formula  functional  valence offset (film less substrate) [eV]
half-Heusler LiAlSi(110)/half-Heusler ZrCoBi(100) heterostructure  ML-r²SCAN+rVV10 with HSE06 band edges  0.67
Fm-3m NaCl(100) on I-42d CaGeN2(100)  ML-r²SCAN+rVV10 with HSE06 band edges  -2.50